Rough figures, taken from calculations and perturbed at random

| Formula | Symmetry | Case | Method | +1/0 level below the conduction band minimum [eV] |
|---|---|---|---|---|
| 4H-SiC | P63mc | nearest-neighbour configuration of O substituting for C and the C-on-Si substitution | approximate HSE06 | 1.07 |